Estimates for ideal, clean interfaces

According to ML-r2SCAN+rVV10, MgF2(110) [P42/mnm] with a CuInO2(01-12) [R-3m] overlayer has a work per unit area to separate the interface into two free surfaces of 0.6 J/m2.